Output of a DFT surrogate for materials that may not exist.

Formula; Theory; Interface energy E_int [J/m²]
TiRe/InAs (110); ML-r²SCAN; 0.30
Cr3Ge on GaN(10-10); ML-r²SCAN; 2.34
Sn on diamond(110); ML-r²SCAN; 3.94
ScAg₄/Si (111); ML-r²SCAN; 0.42
Os/AlGaN₂ (101̄0); ML-r²SCAN; 3.47
PdGa/4H-SiC (0001); ML-r²SCAN; 1.76
Na/CdZnTe₂ (110); ML-r²SCAN; -2.48
VAu₂/CdZnTe₂ (110); ML-r²SCAN; 0.71
V₂AlC/Ga₂AsP (110); ML-r²SCAN; 0.71
NbGe2 on InGaAs2(001); ML-r²SCAN; 1.13
SrSi/CdSe (0001); ML-r²SCAN; -1.84
Zr₅Si₃/CdS (0001̄); ML-r²SCAN; -0.82
ScB2 on O-terminated diamond(111); ML-r²SCAN; -6.24
ErPt₂/AlN (101̄0); ML-r²SCAN; 1.59
Sc₅Si₃/GaP (110); ML-r²SCAN; -0.54
ErAs/Si (110); ML-r²SCAN; 1.21